These calculated values have been blurred a little, so none is exact

[approximate HSE06] CaF2 (space group Fm-3m), Si(Ca) diffusing via V(Ca), q = 0, fluorite-type: migration barrier (in all three dimensions) = 1.63 eV
[approximate HSE06] tetragonal SrTiO3, vacancy of O next to interstitial H (remark: sensitive to the host's soft mode; the perfect host can distort, which the reference lacks; the atom fills the vacancy): complex binding energy for total charge +1 = 2.15 eV
[approximate r2SCAN] In0.5Ga0.5As, with In and Ga in alternate (001) planes (the real alloy is mostly random), P_As–V_As complex [+1]: migration enthalpy (within the (0 0 1) plane) = 2.23 eV
[approximate HSE06] α-Al2O3, one N atom in place of a host O atom next to the V_O defect: binding energy with the Fermi level at the conduction band's bottom = -0.29 eV
[approximate HSE06] monoclinic HfO2, Lu on the Hf site next to S in place of one O atom (remark: the host may rearrange around Lu_Hf–S_O(+5); Lu_Hf–S_O(+5) may not be converged; the host may rearrange around S_O(+6); S_O(+6) may not be converged; a level of Lu_Hf–S_O may be missing): binding energy for Lu_Hf(-1) + S_O(+6) → Lu_Hf–S_O(+5) = 1.54 eV
[approximate HSE06] zinc-blende ZnSe (space group F-43m), nearest-neighbour pair of a single Cl atom replacing Se and a vacancy left by a missing Zn atom: complex binding energy for total charge -1 = 1.43 eV
[approximate HSE06] 3C-SiC, N substituting for C paired with a P atom occupying a Si site: binding energy (positive if they attract) (N_C(+1) + P_Si(+1) → N_C–P_Si(+2)) = -1.26 eV
[approximate HSE06] wurtzite BeO, O vacancy beside a Be vacancy: binding energy for all-neutral constituents = 7.57 eV
[approximate HSE06] wurtzite GaN, +2 state of mobile interstitial Be: migration enthalpy (within the (0 0 1) plane) = 1.23 eV
[approximate HSE06] AlAs (space group F-43m), diffusing Mn interstitials [+2], zinc-blende, unpaired electrons: 5: migration enthalpy (in all three dimensions) = 1.06 eV
[approximate HSE06] hexagonal La2O3, vacancy left by a missing La atom adjacent to the V_O defect (remark: v_La–v_O(-5) may not be converged): binding energy (positive if they attract) (v_La(-3) + v_O(-2) → v_La–v_O(-5)) = -0.41 eV
[approximate HSE06] monoclinic ZrO2, first-neighbour pair formed by one H atom in an interstitial position and the O_i defect: binding energy with the Fermi level at the conduction band's bottom = -0.09 eV
[approximate HSE06] Ga2O3 (space group C2/m), Sn migration by the interstitial mechanism, β-phase, charge +4 (remark: r2SCAN's barrier changed by +0.36 eV from the smaller supercell to the larger, so it may not be converged in the cell's size; In r2SCAN a form with the displaced host atom further from the guest, or the host further rearranged, lies up to 0.5 eV below the lowest compact form): hopping barrier for long-range diffusion (along [0 0 1]) = 1.17 eV
[approximate HSE06] Hf0.5Zr0.5O2 in hafnia's polar orthorhombic form, with Hf and Zr in alternate (001) planes, Al_Hf-F_O complex: energy released by the reaction Al_Hf(-1) + F_O(-1) → Al_Hf–F_O(-2) = -0.19 eV
[approximate HSE06] low quartz (SiO2), substitutional As on the Si site paired with substitutional Hf on the Si site at nearest-neighbour distance: binding energy for As_Si(+1) + Hf_Si(0) → As_Si–Hf_Si(+1) = 0.11 eV
[approximate HSE06] diamond-cubic Ge (space group Fd-3m), substitutional boron on the germanium sublattice next to a Li_i interstitial: energy lowering upon pairing, B_Ge(-1) + Li_i(+1) → B_Ge–Li_i(0) = 0.66 eV